Crystal, Symmetry, Case, Functional, Remark, Result
CoSr4, No. 166, -, ML-r2SCAN meta-GGA, -, plasma frequency ω_p 2.29 eV
Na2TaNb4AsO16, No. 14, O-site Bi, ML-r2SCAN with HSE06 band edges, further charges may be stable, (0/+) level relative to the valence band maximum 3.28 eV
Na3I2BrCl3F3, P1, -, ML-r2SCAN+rVV10, -, electron band mass 1.41 m₀
largely disordered CaMo on amorphous HfO2, -, -, ML-r2SCAN meta-GGA, a learned potential made the glass, unrelaxed work of adhesion 3.37 J m-2
CuAlO2(01−12)–Au(001) interface, -, -, ML-r2SCAN+rVV10 with HSE06 band edges, -, φ_Bn 1.96 eV
UTe7O24, No. 148, -, ML-r2SCAN meta-GGA, -, hole effective mass 5.7 m₀
Ca2ZnSb2, No. 14, "interstitial H atom, in the growth that favours it most", ML-r2SCAN+rVV10 with HSE06 band edges, further charges may be stable, formation energy (E_F = E_g/2) 1.04 eV
a-Si0.58Ca0.37Al0.05O1.13N0.32, -, -, ML-r2SCAN+rVV10, a learned potential made the glass, formation energy relative to the pure elements -2.73 eV/atom
C6H4ZnN6O4, No. 12, -, ML-r2SCAN+rVV10, -, rigidity modulus 10.0 GPa
Ag(111) (Fm-3m) contact on Bi2Se3(0001) (R-3m), -, -, ML-r2SCAN+rVV10 with HSE06 band edges, this method failed a lab check, φ_Bn -0.97 eV
"a-ZnO–SnO2–SiO2 (44 mol% ZnO, 43 mol% SnO2, 13 mol% SiO2)", -, -, ML-r2SCAN+rVV10, a learned potential made the glass, mass density 5.69 g/cm^3
Ca8Mg4Sb3As2PO3, P-1, -, ML-r2SCAN and r2SCAN+rVV10, -, electronic contribution to the dielectric constant 7.44
Ca2GeVO6, No. 12, -, ML-r2SCAN+U, -, electron band mass 2.9 m₀
ScZn/AlP(110) Schottky contact, -, -, ML-r2SCAN with HSE06 band edges, this method failed a lab check, φ_Bn 0.39 eV
P63mc ZnO(11-20) on P-3m1 Ge2As2Te5(0001), -, -, ML-r2SCAN+rVV10 with HSE06 band edges, -, valence band lineup (ZnO measured from Ge2As2Te5) -1.49 eV
MnAlPd5Pt, Pm, -, ML-r2SCAN meta-GGA, -, plasma frequency ω_p 3.79 eV